{"formula": "Ga2Ge5O8S12Sc5Tl3", "sg": "P1", "xc": "ML-GW (G0W0@HSE06)", "estimated minimum vertical gap between the valence and conduction bands [eV]": 3.22}
{"formula": "AlAs2FeO8", "sg": "I4/mmm", "xc": "ML-r²SCAN+rVV10 shifted to the HSE06 gap", "energy at which direct absorption first reaches 10 per micrometre [eV]": 4.16}